Machine-learning estimates, not calculations

[ML-predicted r²SCAN+rVV10] P63/mcm Ti5Si3(0001) on Im-3m Nb(110): work of separation = 4.02 J/m²
[ML-predicted r²SCAN+rVV10] AlInAs2(001) [zincblende (100)] on LaP(100): work of separation = 1.11 J/m²
[ML-predicted r²SCAN+rVV10] Pm-3m MgPd(100) on Pmn21 TaIrTe4(001): work of separation = 1.34 J/m²
[ML-predicted r²SCAN+rVV10] Ba2Nb5O9(001) on AuI(001) (remark: this method failed a lab check: work of separation): work of separation = 0.83 J/m²